Compound & Functional & Remark & Valence offset (film less substrate) [eV] \\
\hline
cubic K₂O(111) covered by cubic Mg₂Ge(110) & ML-r2SCAN+rVV10 with HSE06 band edges & - & 0.33 \\
cubic Si(100) covered by cubic BN(110) & ML-r2SCAN+rVV10 with HSE06 band edges & - & -2.76 \\
R-3m Bi2Te3(0001) on Fm-3m BaF2(111), fit 2 & ML-r2SCAN+rVV10 with HSE06 band edges & - & 3.73 \\
Pmc21 AlInN2(010) [wurtzite (10-10)] on Cm InGa3N4(010) [wurtzite (11-20)] & ML-r2SCAN+rVV10 with HSE06 band edges & - & -0.27 \\
cubic ZnSe(111)A covered by hexagonal MoTe₂(0001), coincidence cell 2 & ML-r2SCAN+rVV10 with HSE06 band edges & - & -0.08 \\
Pnma GdGaO3(110) on P21/c TaON(100) & ML-r2SCAN+rVV10 with HSE06 band edges & 4f levels left out & -1.21 \\
triclinic In₄Sn₃O₁₂(001) covered by orthorhombic BeSiN₂(100) & ML-r2SCAN+rVV10 with HSE06 band edges & - & 1.35 \\
rhombohedral NdAlO₃(112̄0) covered by cubic CdSe(110) & ML-r2SCAN+rVV10 with HSE06 band edges & 4f levels left out & 1.99 \\
Cmce BaSiN2(010) on Fd-3m La2Zr2O7(110) & ML-r2SCAN+rVV10 with HSE06 band edges & - & 2.99 \\
trigonal SnSe₂(0001) covered by monoclinic CaGa₄O₇(201̄) & ML-r2SCAN+rVV10 with HSE06 band edges & - & -0.63 \\
I4/mmm Rb2HgO2(101) on I41/amd LuPO4(100) & ML-r2SCAN+rVV10 with HSE06 band edges & - & 2.21 \\
trigonal CaMg₂As₂(0001) covered by cubic CaF₂(110) & ML-r2SCAN+rVV10 with HSE06 band edges & - & -6.46 \\
Fm-3m MgS(100) on Pm-3m BaZrO3(110) & ML-r2SCAN+rVV10 with HSE06 band edges & - & 1.77 \\
cubic GaN(111)A covered by tetragonal AuBr(001) & ML-r2SCAN+rVV10 with HSE06 band edges & - & 1.63 \\
C2/c BiO2(100) on Cmcm Ta3N5(001) & ML-r2SCAN+rVV10 with HSE06 band edges & - & -1.55 \\
Pnma CaZrO3(010) on Fd-3m Ge(100), fit 2 & ML-r2SCAN+rVV10 with HSE06 band edges & - & -3.86 \\
cubic BaSnO₃(110) covered by cubic NaCl(100) & ML-r2SCAN+rVV10 with HSE06 band edges & - & -0.37 \\
hexagonal InGaO₃(0001) covered by hexagonal InN(0001)A & ML-r2SCAN+rVV10 with HSE06 band edges & - & 1.47 \\
orthorhombic YF₃(010) covered by orthorhombic Rb₂P₃(001) & ML-r2SCAN+rVV10 with HSE06 band edges & - & 7.04 \\
Pm-3m RbHgF3(110) on P-4m2 Ga2AsP(100) [zincblende (110)], fit 2 & ML-r2SCAN+rVV10 with HSE06 band edges & - & -1.79 \\
hexagonal MoSe₂(0001) covered by tetragonal Si₃Ge(110) [diamond structure (100)] & ML-r2SCAN+rVV10 with HSE06 band edges & - & 0.51 \\
rhombohedral Ba₃V₂O₈(0001) covered by rhombohedral RbLuS₂(0001), coincidence cell 2 & ML-r2SCAN+rVV10 with HSE06 band edges & - & 2.40 \\
GaSe(0001) [P6̄m2] covered by tetragonal Si₃Ge(112) [diamond structure (110)] & ML-r2SCAN+rVV10 with HSE06 band edges & - & 0.36 \\
tetragonal FeGa₃(001) covered by cubic Na₂O(111) & ML-r2SCAN+rVV10 with HSE06 band edges & - & -2.09 \\
trigonal Si₃N₄(101̄0) covered by hexagonal SrP(101̄0) & ML-r2SCAN+rVV10 with HSE06 band edges & - & 1.98 \\
orthorhombic GeS(001) covered by cubic Ar(100) & ML-r2SCAN+rVV10 with HSE06 band edges & - & -5.78 \\
tetragonal ZrSiO₄(100) covered by hexagonal PbI₂(0001) [4H polytype] & ML-r2SCAN+rVV10 with HSE06 band edges & - & 2.46 \\
cubic Cu₂O(111) covered by cubic KF(100), coincidence cell 2 & ML-r2SCAN+rVV10 with HSE06 band edges & - & -4.36 \\
orthorhombic ZrO₂(110) covered by monoclinic Bi₂Se₃O₁₀(111̄) & ML-r2SCAN+rVV10 with HSE06 band edges & - & -0.29 \\
rhombohedral NaTmS₂(101̄4) covered by rhombohedral MgCN₂(112̄0) & ML-r2SCAN+rVV10 with HSE06 band edges & 4f levels left out & -0.68 \\
orthorhombic BiInO₃(010) covered by monoclinic As₂Se₃(010) & ML-r2SCAN+rVV10 with HSE06 band edges & - & 1.30 \\
rhombohedral Sb₂Te₃(0001) covered by cubic LiI(111) & ML-r2SCAN+rVV10 with HSE06 band edges & - & -0.93 \\